Machine-learning estimates, not calculations

| crystal | theory | remark | work of separation [J/m^2] |
|---|---|---|---|
| hexagonal Re(0001)/cubic Na2S(111) | ML-estimated r2SCAN+rVV10 | this method failed a lab check: work of separation | 0.57 |
| tetragonal Nb4O5(100)/cubic Laves phase PrPt2(110) | ML-estimated r2SCAN+rVV10 | - | 3.4 |
| CsCl-type YbIn(100)/cubic LiCl(100) | ML-estimated r2SCAN+rVV10 | this method failed a lab check: work of separation | 0.58 |
| hexagonal ScB2(11-20)/cubic TiN(100) | ML-estimated r2SCAN+rVV10 | - | 2.24 |
| fcc Au(100)/orthorhombic NiSi(111) | ML-estimated r2SCAN+rVV10 | - | 2.77 |
| cubic ZrC(100)/trigonal SiTe2(0001) | ML-estimated r2SCAN+rVV10 | - | 0.91 |
| Fd-3m MgSc2S4(110) on Fm-3m PbS(110) | ML-estimated r2SCAN+rVV10 | - | 0.65 |
| Pm-3m BaSnO3(100) on Fddd InOF(101) | ML-estimated r2SCAN+rVV10 | - | 1.17 |